Estimated by a model fitted to DFT

Calculations on a vacancy left by a missing O atom as a nearest neighbour of the Ga-on-N substitution in orthorhombic Si2N2O with ML-predicted HSE06 (remark: shallow levels aren't counted) yield a -1/-2 ionization level above the VBM of 5.12 eV.